Machine-learning estimates for possibly hypothetical materials.

Calculations on glassy 80B$_2$O$_3$–20Nb$_2$O$_5$ (mol%) with ML-DFT (r2SCAN) (remark: a learned potential made the glass) yield a static dielectric constant of 6.22.
With ML-DFT (r2SCAN), we obtain for largely disordered Zr$_3$Ni deposited on a-ZrO$_2$ (remark: a learned potential made the glass; this method failed a lab check) a metal gate effective work function of 3.62 eV.
With ML-DFT (r2SCAN), we obtain for the (001) facet of MgZnTe$_2$ (magnesium zinc telluride) (space group P$\bar{4}$m2) a valence band maximum below the vacuum level of 5.81 eV.
With ML-hybrid DFT (HSE06), we obtain for Ca3Ni2O7 (space group Cmc21) an estimated VBM–CBM gap of 0.23 eV.
Calculations on P4mm BaTiO$_3$(100) covered by Pbca ZnSb(010) with ML-r2SCAN+rVV10 with HSE06 band edges yield a barrier height for holes going from the film to the substrate of 2.81 eV.
With ML-DFT (r2SCAN), we obtain for the (001) surface of U2Mn3Si5 (space group P4/mnc) a surface energy σ of 1.70 J/m².
Calculations on intermetallic Au$_2$HfPb (space group Fm$\bar{3}$m) with ML-PBEsol + spin-orbit coupling yield a bulk resistivity at room temperature of 36.8 μΩ-cm.
Calculations on a neutral vacancy on the Co sublattice (VCo) in Mn$_2$CoGe (manganese cobalt germanide) (space group Imm2) (cobalt chemical potential at its upper limit) with ML-DFT (r2SCAN) yield a defect formation energy of 0.55 eV.